Rough figures, taken from calculations and perturbed at random

When the Si–Al complex (SiY–AlY) in bixbyite O3Y2 is calculated with approximate hybrid DFT (HSE06), the (+1/-1) CTL above the VBM is 5.09 eV.

We ran approximate DFT (r2SCAN) on Ru-vacancy-assisted migration of Ru-site Ta in Ru in P63/mmc, #194 (hcp) and found that its migration energy (E_m) for three-dimensional transport is 2.5 eV.

We ran approximate hybrid DFT (HSE06) on the Sn–S complex (SnSi–SSi) in diamond cubic Si in Fd-3m, #227 and found that its complex binding energy (positive = bound) for S_Si^+1 + Sn_Si^0 ⇌ (S_Si–Sn_Si)^+1 is 0.65 eV.

When Cl on O's site next to Nb on Zr's site in monoclinic ZrO2 in P21/c is calculated with approximate hybrid DFT (HSE06), the (+2/+1) CTL below the CBM is 1.95 eV.

We ran approximate hybrid DFT (HSE06) on the Si–N complex (SiHf–NO) in m-HfO2 (remark: some electrons of N_O–Si_Hf(-2) may be the host's own) and found that its (-1/-2) CTL below the CBM is 0.19 eV.

We ran approximate hybrid DFT (HSE06) on La on Al's site next to a vacancy of O in α-Al2O3 in R-3c and found that its (+2/+1) CTL below the CBM is 3.87 eV.

We ran approximate hybrid DFT (HSE06) on an oxygen–hafnium divacancy (VO–VHf) in ordered Hf0.5Zr0.5O2 in Pc, #7 (ordered alloy) (remark: the host may rearrange around v_Hf–v_O(+2); a lower state of v_Hf–v_O(+2) may be missing; the host may rearrange around v_Hf–v_O(+1)) and found that its (+2/+1) CTL above the VBM is 1.48 eV.

We ran approximate hybrid DFT (HSE06) on a Si monovacancy (VSi) in N2OSi2 in Cmc21, #36 (remark: the host may rearrange around v_Si(-2); v_Si(-3) may not be converged; v_Si can rearrange into a lower defect) and found that its (-2/-3) CTL above the VBM is 3.72 eV.

We ran approximate hybrid DFT (HSE06) on C on Si's site next to interstitial H in 4H-SiC in P63mc and found that its complex binding energy (positive = bound) for neutral defects is 2.23 eV.

We ran approximate hybrid DFT (HSE06) on the H–O complex (H_i–O_N) in hexagonal BN and found that its complex binding energy (positive = bound) for neutral defects is 4.61 eV.

We ran approximate hybrid DFT (HSE06) on the Na–La complex (NaCa–LaCa) in fluorite CaF2 and found that its acceptor ionization energy (0/-1) is 9.22 eV.

We ran approximate hybrid DFT (HSE06) on the Sr–Hf complex (SrLa–HfLa) in hexagonal La2O3 (remark: a level of Hf_La(0) may be missing) and found that its complex binding energy (positive = bound) for Hf_La^0 + Sr_La^-1 ⇌ (Hf_La–Sr_La)^-1 is 0.32 eV.

When Ga-vacancy-assisted migration of Ga-site Fe in GaN in P63mc, #186 (wurtzite, -3 charge state, unpaired electrons: 5) is calculated with approximate DFT (r2SCAN), the energy barrier for migration within the (0 0 1) plane is 1.95 eV.

When the Si–Al complex (SiGa–AlGa) in monoclinic Ga2O3 is calculated with approximate hybrid DFT (HSE06), the complex binding energy (positive = bound) for neutral defects is -0.36 eV.

When the vacancy–Mo complex (VS–MoW) in 2H-S2W in P63/mmc, #194 is calculated with approximate hybrid DFT (HSE06), the complex binding energy (positive = bound) for neutral defects is -0.5 eV.

We ran approximate hybrid DFT (HSE06) on the vacancy–Ga complex (VAl–GaAl) in wurtzite AlN (remark: Ga_Al–v_Al can rearrange into a lower defect; v_Al can rearrange into a lower defect) and found that its complex binding energy (positive = bound) for Ga_Al^0 + V_Al^-2 ⇌ (Ga_Al–V_Al)^-2 is 0.18 eV.

When the Li–B complex (Li_i–B_Ge) in Ge-I is calculated with approximate hybrid DFT (HSE06), the complex binding energy (positive = bound) for n-type limit, E_F = E_c is 0.17 eV.

We ran approximate hybrid DFT (HSE06) on the vacancy–Ta complex (VS–TaMo) in 2H-MoS2 (remark: at or just beyond a band edge in HSE06) and found that its acceptor ionization energy (0/-1) is -0.01 eV.

We ran approximate DFT (r2SCAN) on migration of the Sn interstitial in GaInO4Zn in P2/m, #10 (ordered crystalline, +2 charge state) (remark: r2SCAN's barrier changed by -0.48 eV from the smaller supercell to the larger, so it may not be converged in the cell's size; In r2SCAN a form with the displaced host atom further from the guest, or the host further rearranged, lies up to 0.3 eV below the lowest compact form) and found that its migration energy along [0 1 0] is 1.64 eV.

When the H–O complex (H_i–O_As) in cubic AsGa is calculated with approximate hybrid DFT (HSE06), the (+2/0) CTL above the VBM is 0.57 eV.

We ran approximate hybrid DFT (HSE06) on the divacancy (VC–VC) in C in Fd-3m, #227 and found that its complex binding energy (positive = bound) for V_C^+1 + V_C^+1 ⇌ (V_C–V_C)^+2 is 3.35 eV.

We ran approximate hybrid DFT (HSE06) on the N–N complex (NO–NO) in hafnon (HfO4Si) and found that its complex binding energy (positive = bound) for N_O^-1 + N_O^-1 ⇌ (N_O–N_O)^-2 is -0.64 eV.

When migration of the W interstitial in AlLaO3 in R-3c, #167 (rhombohedral, +2 charge state, unpaired electrons: 2) is calculated with approximate DFT (r2SCAN) (remark: If the spin changes on the way, to 0 unpaired electrons, the barrier in r2SCAN could be as low as 1.05 eV, or lower if opposite spins part; If the spin changes on the way, to 0 unpaired electrons, the barrier in HSE06 could be as low as 1.02 eV, or lower if opposite spins part), the migration energy along [1 2 -1] is 1.49 eV.

We ran approximate hybrid DFT (HSE06) on the Ga–Ga complex (GaSn–GaSn) in tetragonal rutile O2Sn (remark: the host may rearrange around Ga_Sn–Ga_Sn(+1)) and found that its (+1/0) CTL above the VBM is 0.73 eV.